Output of a DFT surrogate for materials that may not exist

* Rb2U2O7 (rubidium diuranate) (Pnc2), (102) surface: ML-r2SCAN+rVV10 surface energy per unit area 0.78 J m-2
* SrYMnS4 (P-1), (100) surface: ML-r2SCAN+rVV10 surface energy per unit area 0.63 J m-2
* Al15TlSi16O48 (Cm), (001) surface: ML-DFT (r2SCAN) surface energy per unit area 0.96 J m-2
* Ba2HfTe4 (Cc), (010) surface: ML-r2SCAN+rVV10 surface energy per unit area 0.46 J m-2
* Be2Ag5Sn3Te3Se2 (P-6), (10-10) surface: ML-r2SCAN+rVV10 surface energy per unit area 0.48 J m-2
* BaAg2Zn3 (Cmcm), (110) surface: ML-DFT (r2SCAN) surface energy per unit area 0.76 J m-2
* Ca2BiAu3O (I-4m2), (112) surface: ML-DFT (r2SCAN) surface energy per unit area 0.53 J m-2
* Be4AlAsSe4 (I-4), (101) surface: ML-r2SCAN+rVV10 surface energy per unit area 0.92 J m-2
* Ta2SbSe2 (P2_1/m), (100) surface: ML-DFT (r2SCAN) surface energy per unit area 0.38 J m-2
* Ba24RhY5Cl30 (C2/m), (100) surface: ML-DFT (r2SCAN) surface energy per unit area 0.23 J m-2
* FePt8Zn2 (C2/m), (31-2) surface: ML-DFT (r2SCAN) surface energy per unit area 1.61 J m-2
* VB (vanadium monoboride) (Cmcm), (010) surface: ML-DFT (PBEsol) surface energy per unit area 3.75 J m-2